Machine-learning estimates (not first-principles results).

When the (001) surface of CaZn2O3 (space group Cmcm) is calculated with ML-r²SCAN, the ionization energy is 5.00 eV.